Properties predicted by machine learning for known or invented materials (not first-principles results).

[ML-r2SCAN+U] PbMn₄O₈ (C2/m): hole effective mass m_p* = 1.78 mₑ
[ML-r2SCAN+rVV10] Hf4H3BC12O12 (Cm): hole effective mass m_p* = 3.8 mₑ